Properties predicted by machine learning for known or invented materials (not simulated directly)

Within ML-r2SCAN meta-GGA, Eu₂Rh₂Sn (P3̄m1, trigonal) is found to have an optical reflectivity R at 650 nm of 52.5 %.

ScAg8Mg2 (C2/m) was studied in ML-r2SCAN meta-GGA, where its optical reflectivity R at 650 nm equals 70.6 %.

Zr3Cu2Zn (P4/mmm) was studied in ML-r2SCAN meta-GGA, where its optical reflectivity R at 650 nm equals 54.9 %.

Within ML-r2SCAN meta-GGA, La₂PtGa₁₂ (P4/mmm, tetragonal) is found to have an optical reflectivity R at 650 nm of 60.0 %.

Within ML-r²SCAN+rVV10, SrAg₃Bi₂ (C2/m, monoclinic) is found to have an optical reflectivity R at 650 nm of 49.9 %.

Within ML-r2SCAN meta-GGA, BaMg9Zn3 (C2/m) is found to have an optical reflectivity R at 650 nm of 78.9 %.

Within ML-r2SCAN meta-GGA, Y₂Pt₄CuSn₃ (P4̄m2, tetragonal) is found to have an optical reflectivity R at 650 nm of 53.4 %.

Within ML-r2SCAN meta-GGA, La₂ScSi₂Ge₂Pt₃ (P4̄m2, tetragonal) is found to have an optical reflectivity R at 650 nm of 45.8 %.

Co₂Ni₂Rh (C2/m, monoclinic) was studied in ML-r2SCAN meta-GGA, where its optical reflectivity R at 650 nm equals 68.4 %.

Y₂PtNi₁₂ (P4/mmm, tetragonal) was studied in ML-r2SCAN meta-GGA, where its optical reflectivity R at 650 nm equals 62.3 %.

Cr3AlC4 (Pmmm) was studied in ML-r2SCAN meta-GGA, where its optical reflectivity R at 650 nm equals 50.6 %.

Within ML-r²SCAN+rVV10, Ti₆ZnAg₂Sb₁₀Au₃ (R3, rhombohedral) is found to have an optical reflectivity R at 650 nm of 54.4 %.